{"compound": "Sn5Pd (10-10)", "space_group": "P-62m, no. 189", "method": "ML-r²SCAN", "work function [eV]": 4.2}
{"compound": "FeIn2AlO6", "space_group": "P1, no. 1", "system": "pair of Al_In and In_Al antisite defects, charge: 0", "method": "ML-r²SCAN", "energy to exchange two nearby atoms [eV]": 0.3}
{"compound": "MoRbSbO6", "space_group": "P2/m, no. 10", "method": "ML-r2SCAN and HSE06", "electronic permittivity": 3.6}
{"compound": "junction between ZnTe and ZnSe, strained to InP (001)", "method": "ML-HSE06 with spin–orbit coupling", "remark": "this method failed a lab check", "hole barrier from the first layer into the second [eV]": 0.9}